Approximate values: calculated results with some random noise added.

For a system consisting of F migration by the interstitial mechanism in Rh (Fm-3m, fcc), the approximate r2SCAN meta-GGA migration barrier (in all three dimensions) is about 1.10 eV.
If you need the transition level below conduction band (-2/-3) for Li(i)-v(Si) in low quartz (silicon dioxide) (remark: the atom fills the vacancy; v_Si–Li_i(-3) may not be converged), approximate HSE06 hybrid DFT gives 2.61 eV.
For Li_i at the Si/Si0.75Ge0.25(001) heterointerface (incorporated dose: 0.83x10^14 at/cm2) (remark: the alloy is an ordered stand-in), we find the approximate r2SCAN meta-GGA segregation energy (from the interior of Si) to be about 0.0 eV.
With exchange and correlation described by approximate r2SCAN meta-GGA, the partition energy (inside In0.25Ga0.75N less inside GaN) for Al in place of Ga or In at the interface of In0.25Ga0.75N on GaN(0001) (2.85×10¹⁴ per cm²) is -0.10 eV.
The upper bound on the migration barrier (in all three dimensions) obtained with approximate r2SCAN meta-GGA for W diffusing interstitially in 4H-carborundum (P63mc, no. 186, neutral charge state) is 3.7 eV.
For ScSi on SiGe(001), the approximate r2SCAN with HSE06 band edges hole barrier is about 0.55 eV.
Result for thallium occupying Ge or Si lattice sites at the interface of Si0.75Ge0.25 on (001)-oriented silicon (incorporated dose: 1.69x10^14 at/cm2) (remark: the alloy is an ordered stand-in), approximate HSE06 hybrid DFT level, segregation energy (from the interior of Si0.75Ge0.25): about 0.01 eV.
Going by approximate HSE06 hybrid DFT, the segregation energy (from the interior of Al0.5Ga0.5As) for the Al0.5Ga0.5As/GaAs(001) heterojunction with an interfacial Cl interstitial (incorporated dose: 1.56x10^14 at/cm2) should be about -0.04 eV.
